Rough figures, taken from calculations and perturbed at random

We ran approximate HSE06 on a nearest-neighbor pair of a missing Mo atom and a Re_Mo substitution in molybdenite (MoS2) in P63/mmc and found that its thermodynamic -1/-2 level above the valence band is 0.67 eV. We ran approximate HSE06 on the Be_B-V_B complex in bulk hexagonal BN (remark: Be_B–v_B can rearrange into a lower defect) and found that its thermodynamic -1/-2 level above the valence band is 2.63 eV. We ran approximate HSE06 on Ca on the Hf site next to an extra, interstitial Li atom in monoclinic HfO2 (remark: at or just beyond a band edge in HSE06) and found that its energy of the -1/-2 transition above the valence band top is 4.86 eV. We ran approximate HSE06 on Ag on the Zn sublattice immediately neighbouring one Al atom in place of a host Zn atom in zinc-blende ZnS and found that its energy of the +1/0 transition above the valence band top is 0.37 eV. We ran approximate HSE06 on a fluorine atom occupying an oxygen site paired with a V_N vacancy in orthorhombic Si2N2O (remark: F_O–v_N(+4) may not be converged; F_O–v_N can rearrange into a lower defect; at or just beyond a band edge in HSE06) and found that its (+4/+2) level measured from the valence band maximum is 0.66 eV. We ran approximate HSE06 on a hafnium atom occupying a gallium site beside iron at a gallium site in beta-Ga2O3 and found that its E(+1/0) − E_VBM is 3.44 eV. When H at an interstitial site with substitutional Mg on the Al site as its nearest neighbour in wurtzite AlN in P63mc is calculated with approximate HSE06, the position of the 0/-2 level above the VBM is 3.77 eV. We ran approximate HSE06 on Ga substituting for In in the first coordination shell of N substituting for O in c-In2O3 and found that its +1/0 charge-state transition energy above the VBM is 1.85 eV. When the B_C-V_C complex in diamond is calculated with approximate HSE06, the transition level above valence band (-1/-2) is 4.38 eV. When a vacancy left by a missing Ga atom next to the Si-on-In substitution in In0.5Ga0.5As, with In and Ga in alternate (001) planes (the real alloy is mostly random) is calculated with approximate HSE06 (remark: Si_In–v_Ga can rearrange into a lower defect), the thermodynamic -1/-2 level above the valence band is 0.22 eV. When a nearest-neighbor pair of a Zn_Al substitution and Ca at an Al site in α-Al2O3 is calculated with approximate HSE06 (remark: the host may rearrange around Ca_Al–Zn_Al(+1)), the thermodynamic +1/0 level above the valence band is 0.75 eV. We ran approximate HSE06 on the Al_Zr-C_O pair in monoclinic ZrO2 in P21/c and found that its +3/+2 level, VBM-referenced is 2.44 eV. When P on Si's site next to P on Si's site in β-Si3N4 is calculated with approximate HSE06, the ε(0/-2) − E_V is 4.56 eV. When Sc replacing a Ga atom beside Fe in place of one Ga atom in alpha-GaN is calculated with approximate HSE06, the (0/-1) level measured from the valence band maximum is 3.21 eV. When Ga on Ge's site next to interstitial F in diamond-cubic Ge is calculated with approximate HSE06, the transition level above valence band (0/-2) is 0.48 eV. We ran approximate HSE06 on Mg in place of one Hf atom paired with Ta replacing a Hf atom in Hf0.5Zr0.5O2 in hafnia's polar orthorhombic form, with Hf and Zr in alternate (001) planes (remark: the host may rearrange around Mg_Hf–Ta_Hf(+1)) and found that its transition level above valence band (+1/0) is 0.75 eV. We ran approximate HSE06 on the nearest-neighbour pair of C occupying one As site and an empty As lattice site in zinc-blende BAs (remark: C_As–v_As(0) can rearrange into a lower defect; C_As–v_As(-1) can rearrange into a lower defect) and found that its ε(0/-1) referenced to the valence band edge is 0.92 eV. When a nearest-neighbor pair of Li in place of one Zn atom and a Cu_Zn substitution in wurtzite ZnO in P63mc is calculated with approximate HSE06, the 0/-1 charge-state transition energy above the VBM is 1.1 eV. When Cl on Se's site next to a vacancy of W in 2H-WSe2 is calculated with approximate HSE06, the transition level above valence band (0/-1) is 0.44 eV. When an extra, interstitial carbon atom in diamond cubic Si is calculated with approximate HSE06, the 0/-1 thermodynamic level (from VBM) is 1.25 eV. We ran approximate HSE06 on Al substituting for Si paired with an O_i interstitial in 4H-SiC and found that its 0/-1 level, VBM-referenced is 1.35 eV. We ran approximate HSE06 on a vacancy on the O site in cubic Sc2O3 in Ia-3 (remark: at or just beyond a band edge in HSE06) and found that its transition level for -1/-2 relative to the VBM is 5.73 eV. When a C atom occupying a Si site in α-quartz SiO2 is calculated with approximate HSE06, the transition level above valence band (+1/0) is 0.47 eV.